| compound | symmetry | system | method | remark | donor ionization energy (1+/0) [eV] |
|---|---|---|---|---|---|
| I1 Li1 O4 | I4_1/a, tetragonal | lanthanum at an interstitial site | ML-r²SCAN with HSE06 band edges | further charges may be stable | 1.19 |
| S2 Zr1 | P-3m1, trigonal | hydrogen at an interstitial site | ML-r²SCAN+rVV10 with HSE06 band edges | further charges may be stable | 0.01 |
| Sc1 Se2 | C2/m, monoclinic | hydrogen at an interstitial site | ML-HSE06 hybrid DFT | further charges may be stable | 0.10 |
| As2 Ge1 O4 | C2/m, monoclinic | antisite arsenic on the germanium sublattice | ML-DD-RSH-CAM | further charges may be stable | 1.76 |
| Be1 Cs1 S3 V1 | P2_1/m, monoclinic | fluorine dopant on a sulfur site | ML-r²SCAN+rVV10 with HSE06 band edges | further charges may be stable | 0.92 |
| Hf7 Mg2 O16 | R-3, rhombohedral | chromium dopant on a hafnium site | ML-HSE06 hybrid DFT | further charges may be stable | 4.76 |
| Al1 Cu2 O6 Sb1 | I4/m, tetragonal | hydrogen at an interstitial site | ML-HSE06 hybrid DFT | further charges may be stable | 1.03 |
| Ca1 S4 Sc2 | Pnma, orthorhombic | fluorine dopant on a sulfur site | ML-HSE06 hybrid DFT | further charges may be stable | 0.00 |
| triclinic La2W2O9 | - | thulium dopant on a tungsten site | ML-HSE06 hybrid DFT | further charges may be stable; 4f levels left out | 3.27 |
| Ag1 Cu1 Hg1 Se4 Si1 | I-4, tetragonal | tin dopant on a selenium site | ML-HSE06 hybrid DFT | further charges may be stable | 0.40 |
| GaN | P63mc | interstitial Ga | ML-DD-RSH-CAM | further charges may be stable | 0.19 |
| Mg3WN4 | Pmn21 | La on Mg's site | ML-HSE06 hybrid DFT | further charges may be stable | 0.99 |
| Cu1 F1 Se1 Sr1 | P4/nmm, tetragonal | germanium dopant on a copper site | ML-HSE06 hybrid DFT | further charges may be stable | 1.07 |
| Co1 O6 P2 | C2/m, monoclinic | native phosphorus interstitial | ML-r²SCAN with HSE06 band edges | further charges may be stable | 2.32 |
| InGaN2 | I-42d | Al on N's site | ML-HSE06 hybrid DFT | further charges may be stable | 0.13 |
| CsTaS3 | Cmcm | interstitial H | ML-HSE06 hybrid DFT | further charges may be stable | 0.12 |